Ca3Ga2SnB2O11 in P-1 | ML-DFT-r2SCAN | longitudinal sound speed 7.14 km/s
Rh3Mg4Si in Pmm2, orthorhombic | ML-DFT-r2SCAN | longitudinal sound speed 5.37 km/s
Ca2RhSi3 in P63/mmc | ML-DFT-r2SCAN | longitudinal sound speed 6.68 km/s
Mo2CaBa3O9 in C2, monoclinic | ML-r²SCAN+U | longitudinal sound speed 6.00 km/s
Ti3SiCN in P-3m1, trigonal | ML-DFT-r2SCAN | longitudinal sound speed 9.22 km/s
PS in Pm-3m, cubic | ML-DFT-r2SCAN | longitudinal sound speed 5.35 km/s
silver tellurate in C2/m, monoclinic | ML-DFT-r2SCAN | longitudinal sound speed 4.45 km/s
Na2GeSiO5 in P4/nmm | ML-r²SCAN+U | longitudinal sound speed 6.76 km/s
Zr3P2N in P-3m1, trigonal | ML-DFT-r2SCAN | longitudinal sound speed 7.15 km/s
CrPtHf in P-6m2, hexagonal | ML-DFT-r2SCAN | longitudinal sound speed 4.30 km/s
Pd2Co2Ge in P-3m1, trigonal | ML-DFT-r2SCAN | longitudinal sound speed 4.83 km/s
CdLa in Pm-3m, cubic | ML-DFT-r2SCAN | longitudinal sound speed 3.23 km/s